{"formula": "CsK3", "sg": "P63/mmc", "case": "(21-31) surface", "xc": "ML-r2SCAN+rVV10", "surface energy γ [J/m²]": 0.13}
{"formula": "HgW₂Se₄ (0001) surface", "sg": "#164", "xc": "ML-r2SCAN+rVV10", "surface energy γ [J/m²]": 0.18}
{"formula": "Pb₂PtSe₂ (010) surface", "sg": "#1", "xc": "ML-DFT-r2SCAN", "surface energy γ [J/m²]": 0.32}
{"formula": "GdAlCr₂O₈ (110) surface", "sg": "#119", "xc": "ML-r2SCAN+rVV10", "surface energy γ [J/m²]": 0.83}
{"formula": "ZnBi₃O₄SeI (130) surface", "sg": "#31", "xc": "ML-DFT-r2SCAN", "surface energy γ [J/m²]": 0.38}
{"formula": "Mg₄Cd₁₂Te₁₅S (02-21) surface", "sg": "#160", "xc": "ML-DFT-r2SCAN", "surface energy γ [J/m²]": 0.37}
{"formula": "Sn₆NbOF₁₅ (010) surface", "sg": "#9", "xc": "ML-DFT-r2SCAN", "surface energy γ [J/m²]": 0.17}
{"formula": "CaBeSe₂ (112) surface", "sg": "#122", "xc": "ML-DFT-r2SCAN", "surface energy γ [J/m²]": 0.43}
{"formula": "C₁₁H₁₂F₂O₄ (001) surface", "sg": "#5", "xc": "ML-DFT-r2SCAN", "surface energy γ [J/m²]": 0.05}
{"formula": "Pb3La4O9", "sg": "R3", "case": "(11-20) surface", "xc": "ML-DFT-r2SCAN", "surface energy γ [J/m²]": 0.61}
{"formula": "AlTl₃Sb₃Br₃F₁₂ (110) surface", "sg": "#2", "xc": "ML-r2SCAN+rVV10", "surface energy γ [J/m²]": 0.22}
{"formula": "Pt₂NiSb (210) surface", "sg": "#216", "xc": "ML-r2SCAN+rVV10", "surface energy γ [J/m²]": 1.27}